| Crystal | Theory | Result |
|---|---|---|
| KLaTe2(10-14)/rhombohedral MoS2(0001) heterointerface | ML-r²SCAN+rVV10 with HSE06 band edges | valence band offset (KLaTe2 relative to MoS2) 0.7 eV |
| Sr2Ge(001)/hexagonal CdS(11-20) heterointerface | ML-r²SCAN+rVV10 with HSE06 band edges | valence band offset (Sr2Ge relative to CdS) 2.0 eV |
| Sb2Te3(0001)/Ga3PO7(11-20) heterointerface | ML-r²SCAN+rVV10 with HSE06 band edges | valence band offset (Sb2Te3 relative to Ga3PO7) 3.0 eV |
| P21/c GeS2(001) on Fm-3m SnTe(100) | ML-r²SCAN+rVV10 with HSE06 band edges | valence band offset (GeS2 relative to SnTe) -3.0 eV |